Surrogate-model predictions for possibly hypothetical materials

Compound	Space group	System	Method	Vacuum work function [eV]
monoclinic La₆Co₂Ru	#12	(110) slab	ML-DFT (r2SCAN)	2.55
trigonal CaZr₂Ni₃	#164	(011̄2) slab	ML-DFT (r2SCAN)	3.33